Co2FeAl(111) [Fm-3m]/Ca3Ti2O7(100) [Cmc2_1] stack by ML-r2SCAN+rVV10 with HSE06 band edges (remark: this method failed a lab check) → Schottky barrier to the conduction band 0.45 eV
PrPt2(111) [Fd-3m]/GeSb2Te4(0001) [R-3m] stack by ML-r2SCAN+rVV10 with HSE06 band edges (remark: this method failed a lab check; 4f levels left out) → Schottky barrier to the conduction band 0.03 eV
Y2C(10-14) [R-3m]/GaSe(0001) [P-6m2] stack by ML-r2SCAN+rVV10 with HSE06 band edges (remark: this method failed a lab check) → Schottky barrier to the conduction band 0.82 eV
InTe(111) [Fm-3m]/Ba4As2O(001) [I4/mmm] stack by ML-r2SCAN+rVV10 with HSE06 band edges (remark: this method failed a lab check) → Schottky barrier to the conduction band 0.61 eV